Estimated by a model fitted to DFT

Formula, Theory, Remark, Interfacial work of separation [J m⁻²]
Pm-3m ScPd3(100) on P41212 SiO2(001), ML-predicted r2SCAN+rVV10, this method failed a lab check: work of separation, 2.32
rock-salt ThP(100) covered by cubic TiIr₃(110), ML-predicted r2SCAN+rVV10, -, 3.53
rhombohedral NiS(11-20) covered by fcc Rh(100), ML-predicted r2SCAN+rVV10, -, 3.02
tetragonal Ti₃Ge(110) covered by cubic LaZn(110), ML-predicted r2SCAN+rVV10, -, 2.27
monoclinic MoO₂(100) covered by orthorhombic Ni₂Ge(001), ML-predicted r2SCAN+rVV10, -, 1.94
cubic ScAl₃(110) covered by cubic BaNbO₃(111), ML-predicted r2SCAN+rVV10, -, 2.2
cubic CaS(100) covered by orthorhombic SrSnO₃(010), ML-predicted r2SCAN+rVV10, -, 2.06
orthorhombic PtF₄(010) covered by hexagonal Ta₂GaC(0001), ML-predicted r2SCAN+rVV10, this method failed a lab check: work of separation, 6.15
Im-3m W(100) on Im-3m Li(100), ML-predicted r2SCAN+rVV10, -, 2.23
cubic SrO(100) covered by tetragonal NiSi₃P₄(100), ML-predicted r2SCAN+rVV10, -, 0.44
tetragonal Ta₂Ni(110) covered by C15 YNi₂(111), ML-predicted r2SCAN+rVV10, -, 4.34
cubic CoSi₂(111) covered by perovskite Ti₃AlC(111), ML-predicted r2SCAN+rVV10, -, 3.94
orthorhombic AlO₂H(100) covered by β-Ta₂N(11-2-1), ML-predicted r2SCAN+rVV10, this method failed a lab check: work of separation, 1.19
Pm-3m YMg(110) on Fm-3m Pd(111), ML-predicted r2SCAN+rVV10, -, 4.21
Al3Sc(111) on CaZrO3(001) (orthorhombic perovskite structure), ML-predicted r2SCAN+rVV10, this method failed a lab check: a work of adhesion's change between two substrates, 1.29
cubic CuI(110) covered by hexagonal CaIn₂P₂(10-10), ML-predicted r2SCAN+rVV10, -, 0.4
cubic YbHg(100) covered by fcc Pd(100), ML-predicted r2SCAN+rVV10, -, 3.77
CaFe2O4-type SrIn₂O₄(001) covered by rhombohedral Y₂C(10-14), ML-predicted r2SCAN+rVV10, this method failed a lab check: work of separation, 1.78
β-Ta₂N(0001) covered by tetragonal Hf₂Ge(112), ML-predicted r2SCAN+rVV10, -, 4.64
bcc Ra(100) covered by tetragonal Pd₄Se(110), ML-predicted r2SCAN+rVV10, -, 2.82
Hf(0001) on VSi-ended V3Si(001) (A15 structure), ML-predicted r2SCAN+rVV10, "this method has passed no lab check, and failed one on pairs that react", 4.29
hexagonal LaGa₂(10-11) covered by antifluorite Rh₂P(111), ML-predicted r2SCAN+rVV10, -, 2.39
L21 Co₂FeAl(100) covered by Pu2C3-type Y₂C₃(100), ML-predicted r2SCAN+rVV10, -, 3.46
Fm-3m Al(110) on Fm-3m PrH2(110), ML-predicted r2SCAN+rVV10, -, 1.58